Machine-learning estimates, not calculations

| compound | theory | remark | result |
|---|---|---|---|
| gallium borate (10-11)/cadmium telluride (110) | surrogate r2SCAN+rVV10 | - | ideal work of separation (W_sep) 0.42 J/m² |
| Ti3B4 (001)/aluminum nitride (10-10) | surrogate r2SCAN+rVV10 | this method failed a lab check: work of separation | ideal work of separation (W_sep) 2.45 J/m² |
| cesium (110)/dihafnium silicide (101) | surrogate r2SCAN+rVV10 | - | ideal work of separation (W_sep) 0.68 J/m² |
| BaPd (010)/hafnium silicate (110) | surrogate r2SCAN+rVV10 | this method failed a lab check: work of separation | ideal work of separation (W_sep) 0.61 J/m² |
| erbium (0001)/nickel arsenide (10-11) | surrogate r2SCAN+rVV10 | - | ideal work of separation (W_sep) 3.85 J/m² |
| iridium monosilicide (011)/TbZn (111) | surrogate r2SCAN+rVV10 | - | ideal work of separation (W_sep) 3.38 J/m² |
| Pt3Sn (111) on a tellurium dioxide (101) (paratellurite type) substrate | surrogate r2SCAN+rVV10 | this method failed a lab check: a work of adhesion's change between two substrates | separation work 0.83 J/m² |
| Pm-3n Nb3Pt(111) on P63/mmc PtSb(10-11) | surrogate r2SCAN+rVV10 | - | ideal work of separation (W_sep) 3.83 J/m² |
| Ni3Sn4 (001)/scandium digermanide (010) | surrogate r2SCAN+rVV10 | - | ideal work of separation (W_sep) 2.06 J/m² |
| Nb3Si2 (110)/silicon (110) | surrogate r2SCAN+rVV10 | this method failed a lab check: work of separation | ideal work of separation (W_sep) 3.67 J/m² |
| zinc gallate (110)/gadolinium aluminate (100) | surrogate r2SCAN+rVV10 | - | ideal work of separation (W_sep) 1.82 J/m² |
| Pm-3m YPd3(111) on P2/c NiWO4(120) | surrogate r2SCAN+rVV10 | this method failed a lab check: work of separation | ideal work of separation (W_sep) 1.63 J/m² |